Calculated results with some random noise added

Calculations on a C dopant on a Si site adjacent to a C dopant on a Si site (CSi–CSi) in β-Si₃N₄ with approximate HSE06 yield a binding energy (positive if they attract) (between neutral defects) of -0.24 eV. With approximate HSE06, we obtain for As on N's site next to B on Ga's site in wurtzite GaN in P63mc (remark: As_N–B_Ga(+4) may not be converged) a binding energy (positive if they attract) (As_N(+1) + B_Ga(+1) + 2 h⁺ → As_N–B_Ga(+4)) of 2.22 eV. Calculations on a Sc dopant on a Zr site adjacent to a Si dopant on a Zr site (ScZr–SiZr) in baddeleyite (ZrO₂) with approximate HSE06 (remark: the host may rearrange around Sc_Zr–Si_Zr(+2); the host may rearrange around Sc_Zr(+1)) yield a binding energy (positive if they attract) (Sc_Zr(+1) + Si_Zr(+1) → Sc_Zr–Si_Zr(+2)) of 0.07 eV. Calculations on a S dopant on a C site adjacent to a S dopant on a C site (SC–SC) in 4H-SiC with approximate HSE06 (remark: S_C–S_C(+4) may not be converged) yield a binding energy (positive if they attract) (S_C(+2) + S_C(+2) → S_C–S_C(+4)) of -1.75 eV. With approximate HSE06, we obtain for a Cl dopant on an O site adjacent to a Si dopant on a Ga site (ClO–SiGa) in β-Ga₂O₃ in C2/m, no. 12 a binding energy (positive if they attract) (between neutral defects) of -1.39 eV. With approximate HSE06, we obtain for substitutional Bi adjacent to the H interstitial (Bi_{Ge}–Hᵢ) in diamond-cubic Ge in Fd3̄m, no. 227 a binding energy (positive if they attract) (Bi_Ge(+1) + H_i(-1) → Bi_Ge–H_i(0)) of 0.85 eV. With approximate HSE06, we obtain for a N self-interstitial adjacent to a N self-interstitial (Nᵢ–Nᵢ) in wurtzite AlN a binding energy (positive if they attract) (N_i(0) + N_i(+1) → N_i–N_i(+1)) of 1.98 eV. Calculations on a La dopant on an Al site adjacent to a Zn dopant on an Al site (LaAl–ZnAl) in sapphire (Al₂O₃) with approximate HSE06 yield a binding energy (positive if they attract) (La_Al(0) + Zn_Al(0) → La_Al–Zn_Al(0)) of 0.59 eV.